{"compound": "monolayer ZrSe2 on CuZn(110)", "method": "ML-r2SCAN+rVV10 with HSE06 band edges", "remark": "this method failed a lab check", "n-type barrier height [eV]": 0.2}
{"compound": "MoSSe monolayer (Se side down)/Ru (10-11) interface", "method": "ML-r2SCAN+rVV10 with HSE06 band edges", "remark": "this method failed a lab check", "n-type barrier height [eV]": 1.0}